Machine-learning estimates, not calculations

Task: estimate the ML-DFT (r2SCAN) result for Mn migration by the interstitial mechanism in ZnO (space group P63mc) (wurtzite, charge +3).
Answer: migration barrier 0.89 eV

Task: estimate the estimated DFT (r2SCAN) result for W interstitial migration in monoclinic zirconia (space group P2_1/c) (monoclinic, charge state +1).
Answer: migration barrier 2.84 eV

Task: estimate the ML-predicted DFT (r2SCAN) result for diffusion of the Si_{O}-V_{O} complex in cubic yttrium oxide (space group Ia-3) (bixbyite, charge state +2).
Answer: migration barrier 2.06 eV

Task: estimate the ML-estimated DFT (r2SCAN) result for diffusion of the Ti_{Zn}-V_{Zn} complex in cubic zinc selenide (space group F-43m) (zinc-blende, charge state -2).
Answer: migration barrier 1.55 eV

Q: What does estimated DFT (r2SCAN) give for P interstitial migration in tetragonal hafnium silicate (space group I4_1/amd) (zircon-type, charge state +1)?
A: The migration barrier is 1.11 eV.

Q: What does estimated DFT (r2SCAN) give for Hf interstitial migration in cubic silicon (space group Fd-3m) (diamond-cubic, charge state +2)?
A: The migration barrier is 1.83 eV.

Q: What does estimated DFT (r2SCAN) give for diffusion of the Mg_{Si}-V_{Si} complex in hexagonal silicon carbide (space group P6_3mc) (4H, charge state +2)?
A: The migration barrier is 4.64 eV.

Task: estimate the ML-estimated DFT (r2SCAN) result for Ba interstitial migration in tetragonal germanium dioxide (space group P4_2/mnm) (rutile, charge state +2).
Answer: migration barrier 1.39 eV

Task: estimate the ML-predicted hybrid DFT (HSE06) result for diffusion of the F_{O}-V_{O} complex in cubic scandium oxide (space group Ia-3) (bixbyite, charge state +1).
Answer: migration barrier 2.34 eV

Q: What does ML-DFT (r2SCAN) give for Zr interstitial migration in tetragonal tin monoxide (space group P4/nmm) (tetragonal, charge state +2)?
A: The migration barrier is 1.05 eV.

Q: What does ML-predicted DFT (r2SCAN) give for diffusion of the Fe_{Ti}-V_{Ti} complex in tetragonal titanium dioxide (space group I4_1/amd) (anatase, charge state -3)?
A: The migration barrier is 2.34 eV.

Q: What does ML-hybrid DFT (HSE06) give for Hf interstitial migration in cubic germanium (space group Fd-3m) (diamond-cubic, charge state +4)?
A: The migration barrier is 1.69 eV.